Surrogate-model predictions

Compound; Case; Method; Binding energy (positive if they attract) (Si_Hf(-1) + Mn_i(-1) → Si_Hf–Mn_i(-2)) [eV]
monoclinic HfO2; Si occupying one Hf site directly beside an extra Mn atom between lattice sites; ML-estimated HSE06; 1.03